ML estimates for possibly hypothetical materials.

| crystal | symmetry | method | 650 nm reflectance [%] |
|---|---|---|---|
| cubic TbCu₄Mg | #216 | ML-r²SCAN | 67.4 |